Approximate values: calculated results with some random noise added.

Approximate HSE06 | the F-Fe pair (FO–FeGa) in beta-gallium(III) oxide (C2/m) | binding energy (positive if they attract) (between neutral defects) | about 1.5 eV
Entry for the Cl-Na pair (ClO–NaCu) in cuprite copper(I) oxide (remark: Cl_O–Na_Cu(-1) has rearranged away from the named sites): approximate HSE06 metastable transition level above valence band (0/-1) = 1.24 eV.
For the vacancy-H pair (V_Ga–H_i) in β-gallium(III) oxide (remark: v_Ga–H_i can rearrange into a lower defect), the approximate r2SCAN transition level above valence band (-1/-2) is 0.99 eV.
For reference, the approximate r2SCAN free energy of segregation to grain boundaries for Tc solute in Ti at 850 K is about -1.0 eV.
If approximate r2SCAN (VASP, on a learned potential's structure, coarse mesh) is used for a Σ17(530) grain boundary in Cu with substitutional S at the tight site, the resulting segregation energy per defect is about -1.1 eV.
The binding energy (positive if they attract) (between neutral defects) obtained with approximate HSE06 for the Zn-Ni pair (Zn_Si–Ni_i) in silicon (Si) is about 1.4 eV.
The short answer is that the approximate r2SCAN+rVV10 with HSE06 band edges conduction offset (film less substrate) for the GST124(0001) (R-3m)/Ho2O2Se(0001) (P-3m1) heterojunction (remark: 4f levels left out) is -2.54 eV.
